Estimates for ideal, clean interfaces

{"compound": "Cu(110) on top of NdTe(100)", "method": "ML-r²SCAN+rVV10", "interfacial work of separation [J/m²]": 1.71}
{"compound": "ScGe2(010) on top of Nb(110)", "method": "ML-r²SCAN+rVV10", "interfacial work of separation [J/m²]": 4.36}